{"formula": "Cu₂InBSe₄", "sg": "I4̄, tetragonal", "case": "Mg_In center, under the most favorable growth conditions for the defect", "xc": "ML-r2SCAN with HSE06 band edges", "remark": "further charges may be stable", "charge-state 0 formation energy (EF at the VB maximum) [eV]": 0.73}
{"formula": "Cs₂YAcS₄", "sg": "P2/m, monoclinic", "case": "F_S center, under the most favorable growth conditions for the defect", "xc": "ML-r2SCAN+rVV10 with HSE06 band edges", "remark": "further charges may be stable", "charge-state 0 formation energy (EF at the VB maximum) [eV]": 1.17}
{"formula": "BaGe(PO₄)₂", "sg": "C2/m, monoclinic", "case": "B_Ge center, under the most favorable growth conditions for the defect", "xc": "ML-r2SCAN with HSE06 band edges", "remark": "further charges may be stable", "charge-state 0 formation energy (EF at the VB maximum) [eV]": 2.05}
{"formula": "P₂S₇", "sg": "P2₁/c, monoclinic", "case": "Cl_S center, under the most favorable growth conditions for the defect", "xc": "ML-r2SCAN+rVV10 with HSE06 band edges", "remark": "further charges may be stable", "charge-state 0 formation energy (EF at the VB maximum) [eV]": 1.37}
{"formula": "ordered Mg₀.₅Zn₀.₅O", "sg": "P3m1, trigonal", "case": "Cu_Mg center, under the most favorable growth conditions for the defect", "xc": "ML-r2SCAN with HSE06 band edges", "remark": "further charges may be stable", "charge-state 0 formation energy (EF at the VB maximum) [eV]": 0.69}
{"formula": "magnesium antimonide", "sg": "P3̄m1, trigonal", "case": "Ni_Mg center, under the most favorable growth conditions for the defect", "xc": "ML-r2SCAN+rVV10 with HSE06 band edges", "remark": "further charges may be stable", "charge-state 0 formation energy (EF at the VB maximum) [eV]": 1.25}
{"formula": "Mg3BN3", "sg": "P4/mmm", "case": "Be on B's site, in the growth that favours it most", "xc": "ML-r2SCAN with HSE06 band edges", "remark": "further charges may be stable", "charge-state 0 formation energy (EF at the VB maximum) [eV]": 0.87}
{"formula": "SbSe2", "sg": "C2/m", "case": "Mg on Se's site, in the growth that favours it most", "xc": "ML-r2SCAN+rVV10 with HSE06 band edges", "remark": "further charges may be stable", "charge-state 0 formation energy (EF at the VB maximum) [eV]": 2.11}
{"formula": "loellingite iron diarsenide", "case": "Si_As center, under the most favorable growth conditions for the defect", "xc": "ML-r2SCAN with HSE06 band edges", "remark": "further charges may be stable", "charge-state 0 formation energy (EF at the VB maximum) [eV]": 0.97}
{"formula": "LiAlP2Se6", "sg": "P-31c", "case": "V on Al's site, in the growth that favours it most", "xc": "ML-r2SCAN with HSE06 band edges", "remark": "further charges may be stable", "charge-state 0 formation energy (EF at the VB maximum) [eV]": 0.32}
{"formula": "Be2SeS", "sg": "P-42c", "case": "interstitial H, in the growth that favours it most", "xc": "ML-r2SCAN with HSE06 band edges", "remark": "further charges may be stable", "charge-state 0 formation energy (EF at the VB maximum) [eV]": 3.13}
{"formula": "Na₆Sr₁₅In₈Sb₄As₁₈", "sg": "Pbam, orthorhombic", "case": "Sn_As center, under the most favorable growth conditions for the defect", "xc": "ML-r2SCAN+rVV10 with HSE06 band edges", "remark": "further charges may be stable", "charge-state 0 formation energy (EF at the VB maximum) [eV]": 0.86}
{"formula": "Ca₃ZrSi₂O₉", "sg": "P2₁/c, monoclinic", "case": "Nb_Zr center, under the most favorable growth conditions for the defect", "xc": "ML-r2SCAN with HSE06 band edges", "remark": "further charges may be stable", "charge-state 0 formation energy (EF at the VB maximum) [eV]": 0.90}
{"formula": "Zn4S3Se", "sg": "P-43m", "case": "Cl on Se's site, in the growth that favours it most", "xc": "ML-r2SCAN+rVV10 with HSE06 band edges", "remark": "further charges may be stable", "charge-state 0 formation energy (EF at the VB maximum) [eV]": 1.57}
{"formula": "Zn₃Ga₂P₄", "sg": "C2/c, monoclinic", "case": "Pᵢ center, under the most favorable growth conditions for the defect", "xc": "ML-r2SCAN with HSE06 band edges", "remark": "further charges may be stable", "charge-state 0 formation energy (EF at the VB maximum) [eV]": 2.90}
{"formula": "CaAgScS₃", "sg": "P2₁/m, monoclinic", "case": "Mg_Sc center, under the most favorable growth conditions for the defect", "xc": "ML-r2SCAN with HSE06 band edges", "remark": "further charges may be stable", "charge-state 0 formation energy (EF at the VB maximum) [eV]": 0.69}
{"formula": "Rb₆Zn₂O₅", "sg": "C2/m, monoclinic", "case": "Oᵢ center, under the most favorable growth conditions for the defect", "xc": "ML-r2SCAN+rVV10 with HSE06 band edges", "remark": "further charges may be stable", "charge-state 0 formation energy (EF at the VB maximum) [eV]": 0.92}
{"formula": "FrAsBrF₃", "sg": "C2/m, monoclinic", "case": "Brᵢ center, under the most favorable growth conditions for the defect", "xc": "ML-r2SCAN with HSE06 band edges", "remark": "further charges may be stable", "charge-state 0 formation energy (EF at the VB maximum) [eV]": 2.04}
{"formula": "Ba2MgIn2P4", "sg": "C2/m", "case": "In on Mg's site, in the growth that favours it most", "xc": "ML-r2SCAN with HSE06 band edges", "remark": "further charges may be stable", "charge-state 0 formation energy (EF at the VB maximum) [eV]": 0.70}
{"formula": "CdSi₂Ag₂SnTe₇", "sg": "C2/c, monoclinic", "case": "Ag_Cd center, under the most favorable growth conditions for the defect", "xc": "ML-r2SCAN+rVV10 with HSE06 band edges", "remark": "further charges may be stable", "charge-state 0 formation energy (EF at the VB maximum) [eV]": 0.40}
{"formula": "La₂Te₂S", "sg": "R3̄m, rhombohedral", "case": "Te_S center, under the most favorable growth conditions for the defect", "xc": "ML-r2SCAN+rVV10 with HSE06 band edges", "remark": "further charges may be stable", "charge-state 0 formation energy (EF at the VB maximum) [eV]": 0.14}
{"formula": "ZnGa₄Sb₄Te", "sg": "R3m, rhombohedral", "case": "Al_Zn center, under the most favorable growth conditions for the defect", "xc": "ML-r2SCAN+rVV10 with HSE06 band edges", "remark": "further charges may be stable", "charge-state 0 formation energy (EF at the VB maximum) [eV]": 0.93}
{"formula": "HfSnS₃", "sg": "Pnma, orthorhombic", "case": "Al_Hf center, under the most favorable growth conditions for the defect", "xc": "ML-r2SCAN+rVV10 with HSE06 band edges", "remark": "further charges may be stable", "charge-state 0 formation energy (EF at the VB maximum) [eV]": 1.19}
{"formula": "Ca₅Sn₂As₆", "sg": "P2/m, monoclinic", "case": "V_As center, under the most favorable growth conditions for the defect", "xc": "ML-r2SCAN with HSE06 band edges", "remark": "further charges may be stable", "charge-state 0 formation energy (EF at the VB maximum) [eV]": 1.08}
{"formula": "Bi2FeScO6", "sg": "P21", "case": "Ba on Bi's site, in the growth that favours it most", "xc": "ML-r2SCAN with HSE06 band edges", "remark": "further charges may be stable", "charge-state 0 formation energy (EF at the VB maximum) [eV]": 1.59}
{"formula": "Sb₂TeSe₂", "sg": "R3m, rhombohedral", "case": "N_Se center, under the most favorable growth conditions for the defect", "xc": "ML-r2SCAN+rVV10 with HSE06 band edges", "remark": "further charges may be stable", "charge-state 0 formation energy (EF at the VB maximum) [eV]": 2.81}
{"formula": "W₂MoSe₆", "sg": "P6̄m2, hexagonal", "case": "Nb_W center, under the most favorable growth conditions for the defect", "xc": "ML-r2SCAN+rVV10 with HSE06 band edges", "remark": "further charges may be stable", "charge-state 0 formation energy (EF at the VB maximum) [eV]": 0.26}
{"formula": "TbMoO₄F", "sg": "C2/m, monoclinic", "case": "N_O center, under the most favorable growth conditions for the defect", "xc": "ML-r2SCAN with HSE06 band edges", "remark": "further charges may be stable", "charge-state 0 formation energy (EF at the VB maximum) [eV]": 3.60}
{"formula": "LaNb₃O₉", "sg": "P3₂21, trigonal", "case": "V_O center, under the most favorable growth conditions for the defect", "xc": "ML-r2SCAN with HSE06 band edges", "remark": "further charges may be stable", "charge-state 0 formation energy (EF at the VB maximum) [eV]": 1.38}
{"formula": "Ag₂ZnGeS₄", "sg": "I4̄, tetragonal", "case": "Ta_Zn center, under the most favorable growth conditions for the defect", "xc": "ML-r2SCAN with HSE06 band edges", "remark": "further charges may be stable", "charge-state 0 formation energy (EF at the VB maximum) [eV]": 2.61}
{"formula": "Ag₂ZnSnSeO₃", "sg": "Cm, monoclinic", "case": "Sn-site vanadium, under the most favorable growth conditions for the defect", "xc": "ML-r2SCAN+rVV10 with HSE06 band edges", "remark": "further charges may be stable", "charge-state 0 formation energy (EF at the VB maximum) [eV]": 0.83}
{"formula": "ordered ZnSiAs₀.₅P₁.₅", "sg": "C2, monoclinic", "case": "C_P center, under the most favorable growth conditions for the defect", "xc": "ML-r2SCAN with HSE06 band edges", "remark": "further charges may be stable", "charge-state 0 formation energy (EF at the VB maximum) [eV]": 2.45}